Estimates, from a fitted model

For each compound: ML-estimated refractive index; ML-estimated high-frequency dielectric constant; ML-estimated highest optical phonon frequency [THz]; ML-estimated average atomic volume [Å³/atom]
LuInO3 is 2.0 3.79 19 13.6
Al2O12Sn3Zn3 is 1.9 3.50 24 10.9
CK3MnO7P is 1.6 2.46 44 14.4
AgKN2Sn2 is 2.9 7.4 19 21
MoO6Se is 2.0 4.03 32 13.9
Cu2NiH4P2O10 is 1.7 2.97 86 9.7
Cd0.41Mn0.59Te is 2.9 7.8 5.6 31
Cl3H4NZn is 1.6 2.66 71 15.4